# Approximate values from a learned model for materials that may not exist (not first-principles results)

formula, symmetry, case, method, result
Cu1 Ga2 La1 Pt1, P4/nmm, -, ML-r²SCAN, intraband plasma frequency 4.5 eV
Al2 Cu1 Mn1 S8 Si2, P1, (01-1) face, ML-r²SCAN, r2SCAN E_ad(CO) -0.8 eV